| compound | space group | functional | result |
|---|---|---|---|
| monoclinic Ca2(O2)Cl3 | C2/m, monoclinic | ML-r²SCAN+rVV10 | effective mass of holes 13.9 m0 |
| tetragonal CdTe2 | I4_122, tetragonal | ML-r²SCAN+rVV10 | effective mass of holes 0.42 m0 |
| B7H10BrN3 | I41/amd | ML-r²SCAN+rVV10 | effective mass of holes 8.4 m0 |
| monoclinic Li18Mg4V6Ni2O27 | P2_1, monoclinic | ML-r²SCAN+U | effective mass of holes 15.8 m0 |
| rhombohedral SnBi2Se4 | R-3m, rhombohedral | ML-r²SCAN+rVV10 | effective mass of holes 0.36 m0 |
| triclinic Os6OF11 | P1, triclinic | ML-r²SCAN+U | effective mass of holes 7.6 m0 |
| monoclinic Li4GaReO6 | C2, monoclinic | ML-r²SCAN+U | effective mass of holes 4.6 m0 |
| cubic ordered Ba0.5Ca0.5HI | Im-3, cubic | ML-r²SCAN+rVV10 | effective mass of holes 1.25 m0 |
| cubic Si2Bi3Rh5Se9 | P2_13, cubic | ML-HSE06 with spin-orbit coupling where it matters, averaged at 300 K, over all directions | average hole effective mass (HSE06) 1.01 m0 |
| rhombohedral LaH2I | R-3m, rhombohedral | ML-r²SCAN+rVV10 | effective mass of holes 0.67 m0 |
| triclinic K2CrF8 | P-1, triclinic | ML-r2SCAN | effective mass of holes 12.6 m0 |
| CaIn2Se4 | C2/m | ML-r²SCAN+rVV10 | effective mass of holes 0.93 m0 |
| monoclinic Na2TiTe3O12 | C2/m, monoclinic | ML-r2SCAN | effective mass of holes 2.48 m0 |
| triclinic LiCoBr2Cl | P-1, triclinic | ML-r²SCAN+U+rVV10 | effective mass of holes 2.46 m0 |
| tetragonal ordered Sr2CuW0.8Mo0.2O6 | I4/m, tetragonal | ML-r2SCAN | effective mass of holes 2.76 m0 |
| tetragonal NiScON | P4/mmm, tetragonal | ML-r2SCAN | effective mass of holes 0.48 m0 |
| C18H17BrN2O2 | P-1 | ML-r²SCAN+rVV10 | effective mass of holes 9.2 m0 |
| monoclinic PtSnSe4 | C2/m, monoclinic | ML-r²SCAN+rVV10 | effective mass of holes 0.57 m0 |
| monoclinic protactinium pentachloride | P2_1/c, monoclinic | ML-r²SCAN+rVV10 | effective mass of holes 4.6 m0 |
| rhombohedral NaCSO3F3 | R-3, rhombohedral | ML-r²SCAN+rVV10 | effective mass of holes 14.1 m0 |
| monoclinic Ca6P2NCl3 | Cc, monoclinic | ML-r²SCAN+rVV10 | effective mass of holes 5.2 m0 |
| monoclinic TlScO2(OH)2 | Pm, monoclinic | ML-r²SCAN+rVV10 | effective mass of holes 2.26 m0 |
| triclinic HfMn4TcPb2O12 | P1, triclinic | ML-r²SCAN+U | effective mass of holes 4.0 m0 |
| AgBiP2O7 | P-1 | ML-r2SCAN | effective mass of holes 10.4 m0 |
| rhombohedral Mg2La(CO3)3Cl | R3, rhombohedral | ML-r2SCAN | effective mass of holes 6.0 m0 |
| TiVSbS7 | P2221 | ML-r²SCAN+rVV10 | effective mass of holes 1.73 m0 |
| monoclinic LaNF | C2/m, monoclinic | ML-r2SCAN | effective mass of holes 1.90 m0 |
| hexagonal Y3CoAlSe7 | P6_3, hexagonal | ML-r2SCAN | effective mass of holes 2.56 m0 |
| orthorhombic Sr3GaN3 | Pnma, orthorhombic | ML-r2SCAN | effective mass of holes 2.39 m0 |
| orthorhombic Cd2Hg2Se2S2O | Cmc2_1, orthorhombic | ML-HSE06 with spin-orbit coupling where it matters, averaged at 300 K, over all directions | average hole effective mass (HSE06) 0.79 m0 |
| triclinic C15H12Cl6O3Zn | P-1, triclinic | ML-r²SCAN+rVV10 | effective mass of holes 10.1 m0 |
| monoclinic CsVO2(TeO4)·3H2O | P2_1, monoclinic | ML-r2SCAN | effective mass of holes 21.7 m0 |